A machine-learned model estimated all of the following values to approximate the stated functional; they are not calculations or measurements. Some random noise has been added.

The ML-r2SCAN functional places the bulk-to-interface transfer energy (dopant energy at the best interface site minus that in the semiconductor) for S on a host lattice site sitting between the Cd film and the Si(001) surface (remark: an idealized interface) at -3.0 eV.
We report the ML-r2SCAN bulk-to-interface segregation energy for Se substituting for Ge at the buried interface of Zr3Si2-covered Ge(111) (remark: an idealized interface) as about -2.5 eV.
In ML-r2SCAN, the segregation energy (energy change on moving the dopant from inside the semiconductor to its most stable interface site) associated with an interstitial Cl atom at the interface between LaSi2 and SiGe(001) (remark: an idealized interface) is about -3.2 eV.
In this work, the best-site segregation energy for the Pt interstitial at the interface of Si(110) with an overlayer of Sn (remark: an idealized interface) at the ML-r2SCAN level is -2.4 eV.
In the case of a complex of an interstitial N atom and a single Al interstitial at nearest-neighbour separation in Si, the binding energy (neutral pair relative to its separate neutral parts, positive if bound) from ML-HSE06 is 2.68 eV.
Applied to interstitial Pt at an interface site in the amorphous Al2O3/Si3Ge(001) stack (remark: an idealized interface; a learned potential made the glass), ML-r2SCAN gives the bulk-to-interface segregation energy as -2.5 eV.
The ML-HSE06 value of the pair stabilization energy (energy saved by combining two neutral defects into a neutral complex) for the Hf monovacancy immediately neighbouring one Fe atom in place of a host Hf atom in HfSiO4 (I41/amd) is about 0.95 eV.
For a system consisting of Sn-ended 211 MAX-type Zr2SnC(0001) covered first with 8.0 atoms of H per square nanometre and then with Fe(110) (remark: this method has passed no lab check, and failed one on pairs that react), the ML-r2SCAN+rVV10 relaxed work of adhesion is 2.4 J/m2.
Q: What is the ML-r2SCAN interface segregation energy for an interstitial Cr atom where RhGe meets Ge(001) (remark: an idealized interface)? A: -2.81 eV.
Density functional theory with ML-HSE06 puts the pair binding energy (neutral charge states, negative if unbound) for Al occupying one Ga site in the first coordination shell of the Hf interstitial in GaP at 0.45 eV.
In the case of the nearest-neighbour pair of Mn at an interstitial site and interstitial Al in β-Si3N4 (remark: all defects neutral), the defect-defect binding energy from ML-HSE06 is 2.0 eV.
Within the ML-r2SCAN+rVV10 approximation, the relaxed adhesion energy (work per area to split the interface, minimized over which surface keeps the impurity) for the Cd(0001)/scheelite-type BaWO4(001) interface after the addition of an amount of H equivalent to 0.93 ML (remark: this method failed a lab check: a work of adhesion's change between two substrates) takes the value 0.2 J/m2.
Method: ML-r2SCAN; property: dopant segregation energy; structure: an interface between Mo3Ge (A15) and Si(111) containing interstitial Nb (remark: an idealized interface); value: -2.8 eV.
ML-r2SCAN | TiN(001) on FeB-type TiSi(210) with Cl at a dose of 3.1e14 cm^-2 between them (remark: not checked against measurements) | relaxed work of separation (impurity left on the energetically preferred surface) | 0.4 J/m2
For the first-neighbour pair formed by one Pd atom in place of a host Si atom and Pd on the Si sublattice in SiGe (F-43m), the pair stabilization energy (energy saved by combining two neutral defects into a neutral complex) expected from ML-HSE06 is 0.5 eV.
The neutral-state binding energy that ML-HSE06 assigns to one Ni atom in an interstitial position and Sr occupying one Ge site side by side in SiGe, ordered as zinc blende (the real alloy is random) is 2.53 eV.
The ML-HSE06 number for the binding energy (energy released when two neutral defects form a neutral pair) of the nearest-neighbour configuration of the Ca_Si substitutional defect and an interstitial Pd atom in Si2N2O (Cmc21) is 4.9 eV.
Estimated pair binding energy (energy of the isolated neutral defects minus that of the neutral pair) for a single H atom replacing S as a nearest neighbour of substitutional Al on the Zn site in ZnS (F-43m) (ML-HSE06): about 1.69 eV.
